Approximate values from a learned model for materials that may not exist.

With ML-r2SCAN meta-GGA, we obtain for a-Al2O3 with a CdGa overlayer, interfacial oxygen 4.5 nm⁻² (remark: a learned potential made the glass; this method failed a lab check) an eWF of 4.78 eV.
With ML-r2SCAN meta-GGA, we obtain for Nb3Zr on amorphous HfO2 with 2 O/nm² between them (remark: a learned potential made the glass; this method failed a lab check) an eWF of 3.72 eV.
With ML-r2SCAN meta-GGA, we obtain for a-HfSiO4 with an IrTa overlayer (remark: a learned potential made the glass; this method failed a lab check) an eWF of 4.34 eV.
With ML-r2SCAN meta-GGA, we obtain for a-Al2O3 with an IrSr overlayer, interfacial oxygen 2 nm⁻² (remark: a learned potential made the glass; this method failed a lab check) an eWF of 3.25 eV.